Estimated by a model fitted to DFT

We ran ML-predicted HSE06 on Cr interstitial in charge state +2 in Al2O3 (θ-phase) and found that its migration barrier is 0.78 eV.
When Se substituting Si and migrating via a Si vacancy, q = +2 in silicon is calculated with ML-r2SCAN, the energy barrier for diffusion (excluding formation) is 1.98 eV.
We ran ML-r2SCAN on the +1 state of interstitially diffusing Ga in orthorhombic YF3 and found that its migration barrier is 0.87 eV.
We ran surrogate r2SCAN on Co_int [+3] in cuprite Cu2O and found that its activation energy for migration is 0.8 eV.
We ran estimated r2SCAN on Ru hopping via vacancies in ZrN [Fm-3m] (rock-salt, on Zr's site, paired with a vacancy of Zr) and found that its rate-limiting migration barrier is 3.77 eV.
When interstitially diffusing B in the +3 charge state in C [Fd-3m] (diamond-cubic) is calculated with surrogate HSE06, the long-range migration barrier is 1.41 eV.
When H migration by the interstitial mechanism in GeO2 [P3121] (α-quartz, charge -1) is calculated with ML-estimated HSE06, the diffusion barrier is 0.64 eV.
When the 0 state of Ru on interstitial sites in wurtzite AlN is calculated with ML-HSE06, the migration barrier is 1.61 eV.
We ran ML-predicted r2SCAN on the +3 state of interstitial As atoms in CaF2 (fluorite-type) and found that its migration energy is 1.94 eV.
When the Ti_Zn-V_Zn pair, q = -2 in zinc-blende ZnTe is calculated with surrogate r2SCAN, the migration barrier is 1.44 eV.
When Pd migration by the interstitial mechanism in MgO [Fm-3m] (rock-salt, charge +1) is calculated with ML-estimated r2SCAN, the migration barrier is 0.5 eV.
We ran ML-predicted r2SCAN on W_i^+2 in GaAs [F-43m] (zinc-blende) and found that its diffusion barrier is 1.18 eV.
We ran surrogate r2SCAN on Pd migration by the interstitial mechanism in GaN [P63mc] (wurtzite, charge +1) and found that its rate-limiting migration barrier is 0.6 eV.
We ran ML-estimated HSE06 on diffusing I interstitials carrying total charge +3 in zinc-blende ZnSe and found that its energy barrier for diffusion (excluding formation) is 1.21 eV.
We ran estimated r2SCAN on the -3 state of N_int in InP (zinc-blende) and found that its kinetic barrier to long-range diffusion is 1.65 eV.
We ran estimated HSE06 on the interstitial F atom in the -1 charge state in ZnS [F-43m] (zinc-blende) and found that its rate-limiting migration barrier is 1.2 eV.
We ran surrogate HSE06 on the Ni interstitial, q = 0 in rutile TiO2 and found that its rate-limiting migration barrier is 0.45 eV.
When H atom at an interstitial site [+1] in bixbyite In2O3 is calculated with estimated HSE06, the rate-limiting migration barrier is 1 eV.
We ran ML-estimated r2SCAN on the +2 state of interstitially diffusing Be in bulk 2H-WS2 and found that its activation energy for migration is 0.66 eV.
When Ti_int in the +4 charge state in litharge-type SnO is calculated with ML-predicted HSE06, the migration barrier is 1.16 eV.
When Ta in interstitial configuration carrying total charge +3 in garnet Y3Al5O12 is calculated with ML-predicted r2SCAN, the migration barrier is 1.61 eV.
When I_Ni + V_Ni complex in Ni (fcc) is calculated with estimated r2SCAN, the migration barrier is 1.33 eV.
When interstitial Y diffusion in MoS2 [P63/mmc] (bulk 2H, charge +1) is calculated with estimated HSE06, the activation energy for migration is 1.46 eV.
We ran ML-predicted HSE06 on the -1 state of P atom at an interstitial site in WSe2 [P63/mmc] (bulk 2H) and found that its migration barrier is 1.09 eV.
When H migration by the interstitial mechanism in LaAlO3 [R-3c] (rhombohedral, charge +1) is calculated with estimated HSE06, the rate-limiting migration barrier is 0.5 eV.
We ran ML-predicted HSE06 on the 0 state of Cr in interstitial configuration in CdTe [F-43m] (zinc-blende) and found that its kinetic barrier to long-range diffusion is 0.53 eV.
We ran surrogate HSE06 on Cr interstitial in charge state +3 in BN (zinc-blende) and found that its rate-limiting migration barrier is 2.2 eV.
We ran surrogate r2SCAN on interstitial vanadium diffusion in rutile SnO2 (5+ charge state) and found that its migration barrier is 0.64 eV.
We ran ML-predicted r2SCAN on N substituting O and migrating via a O vacancy in the +3 charge state in HfSiO4 (zircon-type) and found that its migration enthalpy is 2.04 eV.
When interstitial Ta carrying total charge +4 in GaP [F-43m] (zinc-blende) is calculated with ML-predicted HSE06, the rate-limiting migration barrier is 2.29 eV.
When C in interstitial configuration in charge state -2 in germanium is calculated with ML-estimated r2SCAN, the migration barrier is 0.62 eV.
We ran estimated HSE06 on interstitial N diffusion in ZrO2 [P21/c] (monoclinic, charge +1) and found that its migration barrier is 2.53 eV.